Sc23.8Si10.3Ti4.2O55.5N6.2 glass by ML-r2SCAN (remark: a learned potential made the glass) => predicted electronic gap counting tail states 2.97 eV
Al16.1Sc14.2Ti4.2Si3.8O61.6 glass by ML-r2SCAN (remark: a learned potential made the glass) => predicted electronic gap counting tail states 3.38 eV
amorphous Al51As49 oxynitride with 26% N by ML-r2SCAN (remark: a learned potential made the glass) => predicted electronic gap counting tail states 2.82 eV
Al19.7Si14.6Y5.1O48.4N12.1 glass by ML-r2SCAN (remark: a learned potential made the glass) => predicted electronic gap counting tail states 3.60 eV
Al22.4Te9.9La5.7O62 glass by ML-HSE06 (remark: a learned potential made the glass) => predicted electronic gap counting tail states 4.39 eV
amorphous Mg42Si38Ta11Al9 oxide by ML-r2SCAN (remark: a learned potential made the glass) => predicted electronic gap counting tail states 4.19 eV
amorphous La49Al24Ti15As12 oxide by ML-r2SCAN (remark: a learned potential made the glass) => predicted electronic gap counting tail states 3.78 eV
amorphous Si52Ti48 oxide by ML-HSE06 (remark: a learned potential made the glass) => predicted electronic gap counting tail states 4.48 eV
Si18.4Mg11.6Ta6.1O63.8 glass by ML-HSE06 (remark: a learned potential made the glass) => predicted electronic gap counting tail states 5.20 eV
silicon-arsenic-antimony-tellurium-selenium glass (12 at.% Si, 13 at.% As, 8 at.% Sb, 31 at.% Te and 36 at.% Se) by ML-HSE06 (remark: a learned potential made the glass) => predicted Eg excluding tail states 1.83 eV
Al22.5Sc11Ta5.9O51.5N9.1 glass by ML-r2SCAN (remark: a learned potential made the glass) => predicted electronic gap counting tail states 3.30 eV
germanium-silicon-selenium glass (5 at.% Ge, 43 at.% Si and 52 at.% Se) by ML-HSE06 (remark: a learned potential made the glass) => predicted Eg excluding tail states 2.43 eV
Al24Si14.1O57.6N4.3 glass by ML-HSE06 (remark: a learned potential made the glass) => predicted electronic gap counting tail states 4.85 eV
Si22.4Sc6Ta5O66.5 glass by ML-HSE06 (remark: a learned potential made the glass) => predicted electronic gap counting tail states 5.34 eV
silicon-arsenic-tellurium-selenium glass (23 at.% Si, 11 at.% As, 57 at.% Te and 9 at.% Se) by ML-r2SCAN+D3 (remark: a learned potential made the glass) => predicted Eg excluding tail states 1.30 eV
germanium-antimony-tellurium glass (20 at.% Ge, 13 at.% Sb and 67 at.% Te) by ML-r2SCAN+D3 (remark: a learned potential made the glass) => predicted Eg excluding tail states 0.91 eV
amorphous Si43Sc32Al25 oxide by ML-r2SCAN (remark: a learned potential made the glass) => predicted electronic gap counting tail states 4.28 eV
Si21.1Y12.7Sr2.5O63.7 glass by ML-r2SCAN (remark: a learned potential made the glass) => predicted electronic gap counting tail states 4.65 eV
amorphous Ge12Se23Te65 by ML-HSE06 (remark: a learned potential made the glass) => predicted Eg excluding tail states 1.39 eV
germanium-arsenic-antimony-tellurium-selenium glass (21 at.% Ge, 11 at.% As, 8 at.% Sb, 48 at.% Te and 12 at.% Se) by ML-HSE06 (remark: a learned potential made the glass) => predicted Eg excluding tail states 1.40 eV
Sr16.1Si14.8Y10.3O54.1N4.7 glass by ML-r2SCAN (remark: a learned potential made the glass) => predicted electronic gap counting tail states 3.55 eV
amorphous Si73Sr23Ta4 oxide by ML-r2SCAN (remark: a learned potential made the glass) => predicted electronic gap counting tail states 4.25 eV
Y17.1Sr13.4Si10.2O59.3 glass by ML-r2SCAN (remark: a learned potential made the glass) => predicted electronic gap counting tail states 4.05 eV
amorphous As83Mg9Ti8 oxide by ML-r2SCAN (remark: a learned potential made the glass) => predicted electronic gap counting tail states 3.11 eV
Sr19.4Si19.8Ta3O40.5N17.3 glass by ML-HSE06 (remark: a learned potential made the glass) => predicted electronic gap counting tail states 3.95 eV
(Ti0.76Si0.24)O2 glass by ML-HSE06 (remark: a learned potential made the glass) => predicted electronic gap counting tail states 4.02 eV
amorphous Si65La25Ti10 oxide by ML-r2SCAN (remark: a learned potential made the glass) => predicted electronic gap counting tail states 3.59 eV
amorphous Si45Sr36Sc19 oxide by ML-HSE06 (remark: a learned potential made the glass) => predicted electronic gap counting tail states 5.48 eV
antimony-tellurium glass (27 at.% Sb and 73 at.% Te) by ML-HSE06 (remark: a learned potential made the glass) => predicted Eg excluding tail states 1.09 eV
amorphous La46Al39Si15 oxide by ML-HSE06 (remark: a learned potential made the glass) => predicted electronic gap counting tail states 5.35 eV
Si27.1Al9O56.2N7.7 glass by ML-HSE06 (remark: a learned potential made the glass) => predicted electronic gap counting tail states 5.16 eV
amorphous As33Se55S12 by ML-r2SCAN+D3 (remark: a learned potential made the glass) => predicted Eg excluding tail states 1.71 eV